The numbers that follow are not calculations or measurements: all are machine-learned estimates of what the specified method would give. Some random noise has been added.

The entry for the In (101)/Al-terminated Ti2AlN (0001) boundary decorated with S at a coverage of 1/4 ML (remark: not checked against measurements) records the estimated r2SCAN meta-GGA relaxed adhesion energy (work per area to split the interface, minimized over which surface keeps the impurity) as 0.30 J m-2.
In the estimated HSE06 hybrid DFT description of a defect pair of carbon in an interstitial position and carbon in an interstitial position in α-germanium, the complex binding energy for neutral defects (energy released on pairing) is 2.6 eV.
The pair binding energy (neutral defects, energy cost of separating the pair) obtained with estimated HSE06 hybrid DFT for C on Si's site next to Y on Si's site in zinc-blende SiGe (F-43m, an ordered alloy) is 0.39 eV.
For the complex binding energy (neutral pair from neutral constituents, positive if bound) for Ag in an interstitial position neighboring a Pt dopant on a Hf site in tetragonal HfSiO<sub>4</sub> (I4<sub>1</sub>/amd), the estimated HSE06 hybrid DFT value is 6.2 eV.
At the estimated r2SCAN meta-GGA level, the segregation energy (best interface site versus semiconductor bulk, negative values favour pile-up) for the ScPd2Ga (relaxed from COD 1523491)/Si (001) interface with N on a host lattice site (remark: an idealized interface) is -2.3 eV.
For an interstitial Co atom complexed with an interstitial Al atom in Si, we find the estimated HSE06 hybrid DFT E<sub>bind</sub> for neutral pair from neutral constituents (positive = bound) to be 1.47 eV.
